Crystal, Functional, Remark, Hole barrier from the first layer into the second [eV]
"junction between Al0.75Ga0.25As0.4375P0.5625 and Ga0.6875In0.3125As, pseudomorphic on GaAs(110)", ML-HSE06 with spin–orbit coupling, this method failed a lab check, -0.78
"junction between Sn0.09375Ge0.90625 and Si, pseudomorphic on Si0.5Ge0.5(001)", ML-HSE06 with spin–orbit coupling, this method failed a lab check, 1.00
"junction between Ga0.25In0.75As and CdTe0.375Se0.625, pseudomorphic on InAs0.8125Sb0.1875(001)", ML-HSE06 with spin–orbit coupling, this method failed a lab check, 0.45
"junction between Si0.75Ge0.125Sn0.125 and Si0.125Ge0.78125Sn0.09375, pseudomorphic on Ge0.875Sn0.125(110)", ML-HSE06 with spin–orbit coupling, this method failed a lab check, -0.32